ML-r2SCAN meta-GGA predicts that Li3Mg7Sc14Mn8O46 (Cmmm, orthorhombic) has a modulus of rigidity of 90 GPa.

ML-r2SCAN+rVV10 gives Rb3Ag2RhBr9 (P-3m1, trigonal) an estimated Eg of 0.00 eV.